Estimates from a network trained on simulations for real and hypothetical materials:

Calculations on GaGd₈InO₁₄Sn (space group R3m, No. 160) with ML-r²SCAN+rVV10 yield an estimated band gap of 1.35 eV.